Values estimated by a neural network for real and hypothetical materials:

Task: estimate the ML-r²SCAN+rVV10 result for AgIn$_5$Se$_8$(001)/Ca$_3$WO$_6$(001) (remark: this method failed a lab check).
Answer: work of separation W$_{sep}$ 0.72 J/m²

Task: estimate the ML-r²SCAN+rVV10 result for Nb$_3$Te(100)/GaAs(110) (remark: this method failed a lab check).
Answer: work of separation W$_{sep}$ 2.31 J/m²

Task: estimate the ML-r²SCAN+rVV10 result for Li$_2$PdO$_2$(001)/Zn$_2$SiO$_4$(21$\bar{3}$1) (remark: this method failed a lab check).
Answer: work of separation W$_{sep}$ 1.42 J/m²

Q: What does ML-r²SCAN+rVV10 give for TiC(100)/LiNbO$_3$(11$\bar{2}$0) (remark: this method failed a lab check)?
A: The work of separation W$_{sep}$ is 1.51 J/m².

Q: What does ML-r²SCAN+rVV10 give for rhombohedral MoS$_2$(0001)/NbSi$_2$(0001) (remark: this method failed a lab check)?
A: The work of separation W$_{sep}$ is 0.93 J/m².

Task: estimate the ML-r²SCAN+rVV10 result for Ag$_3$Sn(100)/PdF$_4$(100) (remark: this method failed a lab check).
Answer: work of separation W$_{sep}$ 2.97 J/m²

Q: What does ML-r²SCAN+rVV10 give for CoAl(100)/AlInAs$_2$(001) [zincblende (100)] (remark: this method failed a lab check)?
A: The work of separation W$_{sep}$ is 3.05 J/m².

Task: estimate the ML-r²SCAN+rVV10 result for P-6m2 WN(10-12) on P-62m Pt2Ge(10-10), fit 2 (remark: this method failed a lab check).
Answer: work of separation W$_{sep}$ 4.43 J/m²